Surrogate-model predictions for possibly hypothetical materials:

formula & space group & case & method & result \\
\hline
C$_{30}$H$_{38}$N$_6$O$_2$(01$\bar{1}$) surface & P$\bar{1}$ & - & ML-RPBE & H adsorption energy (RPBE) 0.65 eV \\
ZrNb2Mo & Fmmm & (001) surface & ML-RPBE & H adsorption energy (RPBE) -0.86 eV \\
Ca$_2$GdAl$_2$InO$_8$(021) surface & C222 & - & an ML model of the study of adsorption in HSE06+D4 (starting from r2SCAN's structures) & adsorption energy E$_{ads}$ of CO calculated using HSE06 with the D4 dispersion correction -0.95 eV \\
La$_5$Pd$_2$Bi$_5$(01$\bar{1}$4) surface & P$\bar{3}$m1 & - & ML-RPBE & H adsorption energy (RPBE) -0.44 eV \\
LaCu$_3$Ge(011) surface & Cmcm & - & an ML model of the study of adsorption in HSE06 (starting from r2SCAN's structures) & ΔE_O* (HSE06) -1.28 eV \\
RhCd4 & Pccn & (110) surface & ML-RPBE & H adsorption energy (RPBE) -0.16 eV \\
CrCoGe$_4$(111) surface & Cmmm & - & ML-RPBE & H adsorption energy (RPBE) -0.03 eV \\
ZnGa2O4 & Fd-3m & (100) surface & ML-r2SCAN meta-GGA & r²SCAN adsorption energy of CO -0.49 eV \\
Yb4Ti3 & I-43d & (310) surface & ML-r2SCAN meta-GGA & N adsorption energy (r2SCAN) -3.03 eV \\
Sr2Ga & Pnma & (100) surface & ML-r2SCAN meta-GGA & r²SCAN adsorption energy of OH -2.31 eV \\
Rb$_2$K$_4$O(001) surface & P2$_1$/m & - & ML-RPBE & OH adsorption energy using the revised PBE functional of Hammer, Hansen and Nørskov -0.98 eV \\
Sc$_5$Rh$_8$B$_6$N$_7$(101) surface & I4/mmm & - & ML-r2SCAN meta-GGA & H adsorption energy (r2SCAN) -0.82 eV \\